- TaCo₁₅ (Cmmm), pair of Co_Ta and Ta_Co antisite defects, charge: 0: ML-r2SCAN energy to exchange two nearby atoms -0.4 eV
- Ti₂PC (R3̄m), pair of P_Ti and Ti_P antisite defects, charge: 0: ML-r2SCAN energy to exchange two nearby atoms 6.8 eV